Formula; Method; Remark; Interfacial work of separation [J/m²]
Fm-3m ZrO2(110) on Fm-3m SnTe(110); ML-r2SCAN+rVV10; this method failed a lab check; 0.7
rhombohedral KPrS2(10-14)/hexagonal tungsten diselenide (0001); ML-r2SCAN+rVV10; this method failed a lab check; 0.3
rhombohedral barium titanate (11-20)/cubic gold(111), lattice match 2; ML-r2SCAN+rVV10; this method failed a lab check; 0.8
cubic aluminum arsenide (110)/tetragonal potassium uranate (001); ML-r2SCAN+rVV10; this method failed a lab check; 0.3